Estimated by a model fitted to DFT

{"formula": "K2S(110) [Fm-3m]/K2UO4(001) [I4/mmm] junction", "xc": "surrogate r2SCAN+rVV10", "ideal work of separation [J/m²]": 0.3}
{"formula": "NdB6(111) [Pm-3m]/NdSe(100) [Fm-3m] junction", "xc": "surrogate r2SCAN+rVV10", "ideal work of separation [J/m²]": 1.3}
{"formula": "NiB(110) [Cmcm]/Ba2Bi2O5(10-1) [P21/c] junction", "xc": "surrogate r2SCAN+rVV10", "remark": "this method failed a lab check: work of separation", "ideal work of separation [J/m²]": 1}
{"formula": "AuI(001) [P42/ncm]/AlAs(100) [F-43m] junction", "xc": "surrogate r2SCAN+rVV10", "ideal work of separation [J/m²]": 0.3}
{"formula": "Ag(001) coating on ZrO2(111) (baddeleyite type)", "xc": "surrogate r2SCAN+rVV10", "remark": "this method failed a lab check: a work of adhesion's change between two substrates", "ideal work of separation [J/m²]": 0.7}
{"formula": "NdSb(100) [Fm-3m]/ZrAl3(001) [I4/mmm] junction", "xc": "surrogate r2SCAN+rVV10", "ideal work of separation [J/m²]": 1.4}
{"formula": "Ta(110) coating on SrO-terminated cubic perovskite-structured SrTiO3(001)", "xc": "surrogate r2SCAN+rVV10", "remark": "this method failed a lab check: a work of adhesion's change between two substrates", "ideal work of separation [J/m²]": 1.6}
{"formula": "I4/mmm Gd2BiO2(103) on Fm-3m KF(100)", "xc": "surrogate r2SCAN+rVV10", "remark": "this method failed a lab check: work of separation", "ideal work of separation [J/m²]": 0.6}
{"formula": "YPd3(100) [Pm-3m]/Ba2CaWO6(110) [I4/m] junction", "xc": "surrogate r2SCAN+rVV10", "remark": "this method failed a lab check: work of separation", "ideal work of separation [J/m²]": 2.2}
{"formula": "CaZn2P2(0001) [P-3m1]/Cs2Se3(110) [Cmc21] junction", "xc": "surrogate r2SCAN+rVV10", "ideal work of separation [J/m²]": 0.4}
{"formula": "TiAl3(001) [I4/mmm]/HgCdO2(11-1) [C2/m] junction", "xc": "surrogate r2SCAN+rVV10", "remark": "this method failed a lab check: work of separation", "ideal work of separation [J/m²]": 3.4}
{"formula": "HoRh(110) [Pm-3m]/BaZnF4(010) [Cmc21] junction", "xc": "surrogate r2SCAN+rVV10", "remark": "this method failed a lab check: work of separation", "ideal work of separation [J/m²]": 1.1}
{"formula": "MoO2(100) [P42/mnm]/Ta2Se(001) [P4/nmm] junction", "xc": "surrogate r2SCAN+rVV10", "ideal work of separation [J/m²]": 0.5}
{"formula": "ZrGe2(010) [Cmcm]/K2HgO2(001) [I4/mmm] junction", "xc": "surrogate r2SCAN+rVV10", "remark": "this method failed a lab check: work of separation", "ideal work of separation [J/m²]": 2.7}
{"formula": "MoP(10-10) [P-6m2]/GaN(100) [F-43m] junction", "xc": "surrogate r2SCAN+rVV10", "remark": "this method failed a lab check: work of separation", "ideal work of separation [J/m²]": 3.4}
{"formula": "Nb3B2(100) [P4/mbm]/NaI(100) [Fm-3m] junction", "xc": "surrogate r2SCAN+rVV10", "remark": "this method failed a lab check: work of separation", "ideal work of separation [J/m²]": 0.8}
{"formula": "Fm-3m La(111) on Pm-3m LaZn(100)", "xc": "surrogate r2SCAN+rVV10", "ideal work of separation [J/m²]": 2}
{"formula": "GaGeTe(0001) [R-3m]/Ba3In2O6(001) [I4/mmm] junction", "xc": "surrogate r2SCAN+rVV10", "ideal work of separation [J/m²]": 0.3}
{"formula": "TiRu(110) [Pm-3m]/Mg3NF3(100) [Pm-3m] junction", "xc": "surrogate r2SCAN+rVV10", "remark": "this method failed a lab check: work of separation", "ideal work of separation [J/m²]": 1.7}
{"formula": "BAs(110) [F-43m]/SiO2(001) [P41212] junction", "xc": "surrogate r2SCAN+rVV10", "ideal work of separation [J/m²]": 1.5}
{"formula": "P63/mmc CrSb(10-10) on Pmmn Cu3Sn(021)", "xc": "surrogate r2SCAN+rVV10", "ideal work of separation [J/m²]": 1.8}
{"formula": "Fm-3m Ca(100) on Fd-3m ZrW2(100)", "xc": "surrogate r2SCAN+rVV10", "ideal work of separation [J/m²]": 2.5}
{"formula": "IrSi(011) [Pnma]/Ba3SnO(100) [Pm-3m] junction", "xc": "surrogate r2SCAN+rVV10", "ideal work of separation [J/m²]": 2.1}
{"formula": "Pnma Ir2Si(001) on C2/m Ni3Sn4(001)", "xc": "surrogate r2SCAN+rVV10", "ideal work of separation [J/m²]": 2.8}
{"formula": "Pb(111) [Fm-3m]/RuB2(100) [Pmmn] junction", "xc": "surrogate r2SCAN+rVV10", "ideal work of separation [J/m²]": 1.8}
{"formula": "MgPdF6(11-20) [R-3]/BiF3(010) [Pnma] junction", "xc": "surrogate r2SCAN+rVV10", "ideal work of separation [J/m²]": 0.6}
{"formula": "BaTiF6(11-20) [R-3m]/Mg2Sn(111) [Fm-3m] junction", "xc": "surrogate r2SCAN+rVV10", "ideal work of separation [J/m²]": 0.6}
{"formula": "P63/m Ba4Ta2O9(0001) on P63/mmc K3Bi(10-10)", "xc": "surrogate r2SCAN+rVV10", "ideal work of separation [J/m²]": 0.8}
{"formula": "MoS2(0001) [P63/mmc]/CoAsS(120) [Pca21] junction", "xc": "surrogate r2SCAN+rVV10", "ideal work of separation [J/m²]": 0.3}
{"formula": "Ni3B(010) [Pnma]/YOF(0001) [R-3m] junction", "xc": "surrogate r2SCAN+rVV10", "remark": "this method failed a lab check: work of separation", "ideal work of separation [J/m²]": 0.9}
{"formula": "PdCu3(100) [Pm-3m]/Zr(0001) [P63/mmc] junction", "xc": "surrogate r2SCAN+rVV10", "ideal work of separation [J/m²]": 4.2}
{"formula": "Fm-3m LaSb(100) on P21/c MoO2(010)", "xc": "surrogate r2SCAN+rVV10", "ideal work of separation [J/m²]": 1.2}